Surrogate-model predictions

| Formula | Method | Remark | Separation work [J m⁻²] |
|---|---|---|---|
| Fm-3m Cu(111) on Cmcm Zr3AlN(010) | surrogate r2SCAN+rVV10 | - | 3.69 |
| Hf$_5$Ge$_3$(10$\bar{1}$0)/AlP(110) interface | surrogate r2SCAN+rVV10 | this method failed a lab check: work of separation | 2.61 |